BeGe4O9 (P321, #150), interstitial beryllium diffusion, ion charge: 2, path: the easiest | ML-r2SCAN on a learned potential's paths | migration barrier 0.93 eV
Mg2Cs5AsB2 (P4/mbm, #127), interstitial cesium diffusion, path: the easiest | ML-r2SCAN on a learned potential's paths | migration barrier 0.15 eV
indium sulfide In5S6 (C2/m, #12), migration of the sulfur vacancy, path: the easiest | ML-r2SCAN+rVV10 on a learned potential's paths | migration barrier 1.38 eV
Y2Ge2O7 (P-1, #2), migration of the oxygen vacancy, ion charge: -2, path: the easiest | ML-r2SCAN on a learned potential's paths | migration barrier 0.61 eV
intermetallic MnZn3 (Pm-3m, #221), migration of the zinc vacancy, path: the easiest | ML-r2SCAN on a learned potential's paths | migration barrier 0.47 eV
zinc tungsten oxide ZnWO4 (P-1, #2), migration of the zinc vacancy, ion charge: 2, path: the easiest | ML-r2SCAN on a learned potential's paths | migration barrier 1.05 eV
titanium aluminum carbide Ti3Al4C6 (R-3m, #166), migration of the aluminum vacancy, path: the easiest | ML-r2SCAN on a learned potential's paths | migration barrier 1.16 eV
Li4CaMg2Ge2N6 (P-1, #2), migration of the calcium vacancy, ion charge: 2, path: the easiest | ML-r2SCAN on a learned potential's paths | migration barrier 1.62 eV
barium titanium oxide Ba2Ti13O22 (P4_32_12, #96), migration of the titanium vacancy, ion charge: 2, path: the easiest | ML-HSE06 on a learned potential's paths | migration barrier 1.86 eV
cadmium magnesium selenide CdMg4Se5 (R3m, #160), interstitial magnesium diffusion, ion charge: 2, path: the easiest | ML-r2SCAN on a learned potential's paths | migration barrier 0.84 eV
CsAuCl2 (R-3m), Cl migration by the interstitial mechanism, charge: -1, path: the easiest | ML-r2SCAN+rVV10 on a learned potential's paths | migration barrier 0.36 eV
niobium silicide NbSi2 (Im-3m, #229), migration of the silicon vacancy, path: the easiest | ML-r2SCAN on a learned potential's paths | migration barrier 0.39 eV
ScIn2GaP4S8 (R3m, #160), migration of the phosphorus vacancy, ion charge: 1, path: the easiest | ML-r2SCAN on a learned potential's paths | migration barrier 1.21 eV
thallium chromium oxide Tl2Cr2O7 (P-1, #2), migration of the thallium vacancy, ion charge: 1, path: the easiest | ML-r2SCAN on a learned potential's paths | migration barrier 0.51 eV
iron thulium nitride FeTm3N4 (C2, #5), interstitial thulium diffusion, ion charge: 3, path: the easiest | ML-r2SCAN on a learned potential's paths | migration barrier 1.36 eV
Pd16S7 (I-43m), S migration by the interstitial mechanism, path: the easiest | ML-r2SCAN on a learned potential's paths | migration barrier 0.67 eV
copper cadmium gallium telluride CuCd2GaTe4 (Pmn2_1, #31), interstitial copper diffusion, ion charge: 1, path: the easiest | ML-HSE06 on a learned potential's paths | migration barrier 0.30 eV
luzonite-type InGa3As4, interstitial indium diffusion, ion charge: 3, path: the easiest | ML-r2SCAN+rVV10 on a learned potential's paths | migration barrier 0.77 eV
yttrium gallium oxide YGaO3 (Pnma, #62), migration of the oxygen vacancy, ion charge: -2, path: the easiest | ML-r2SCAN on a learned potential's paths | migration barrier 0.58 eV
rubidium sulfide Rb2S3 (Cmc2_1, #36), interstitial rubidium diffusion, ion charge: 1, path: the easiest | ML-r2SCAN+rVV10 on a learned potential's paths | migration barrier 0.24 eV
barium hafnium oxide BaHf2O5 (C2, #5), migration of the barium vacancy, ion charge: 2, path: the easiest | ML-HSE06 on a learned potential's paths | migration barrier 2.56 eV
In3Cu (Pm-3m), In migration by the interstitial mechanism, path: the easiest | ML-r2SCAN on a learned potential's paths | migration barrier 0.07 eV
magnesium tin iodide Mg2SnI6 (P-31m, #162), interstitial tin diffusion, ion charge: 1, path: the easiest | ML-r2SCAN+rVV10 on a learned potential's paths | migration barrier 0.62 eV
CdSiS3 (Pc, #7), interstitial cadmium diffusion, ion charge: 1, path: the easiest | ML-r2SCAN on a learned potential's paths | migration barrier 0.54 eV